Approximate values: calculated results with some random noise added.

At the approximate r2SCAN level, the average segregation energy per defect for the Ru (20-23) GB with C_i (site 2) + S_i (site 3) + S_Ru (tight site) is about -1.19 eV.
The value we adopt for the approximate HSE06 E_b (neutral defects, energy cost of separating the pair) of Sc on Hf's site next to a vacancy of O in HfZrO4 (Pc, an ordered alloy) is 3.23 eV.
Property: barrier to long-range migration in three dimensions; system: the sulfur–vacancy pair moving on the nitrogen sublattice in hexagonal boron nitride (charge state +2) (remark: The guest and the vacancy have formal charges of one sign, so they may repel, and be kept together only by the definition; At the highest saddle the closed shell isn't the lowest electronic state); approximate HSE06 value: about 5.25 eV.
Turning to chlorine interstitial migration in zinc blende ZnSe (charge state +1), the approximate HSE06 barrier to long-range migration in three dimensions amounts to about 0.0 eV.
In this work, the diffusion activation energy for Nb migration by the vacancy mechanism in Ir (Fm-3m, fcc, on Ir's site, paired with a vacancy of Ir) at the approximate r2SCAN level is 4.52 eV.
